compound, symmetry, functional, work function [eV]
Li2 Pd7 Sn8 Te4 (001) surface, I4/mcm, ML-DFT (PBEsol), 4.52
Au1 Cu2 (131) surface, Cmcm, ML-r2SCAN+rVV10, 4.97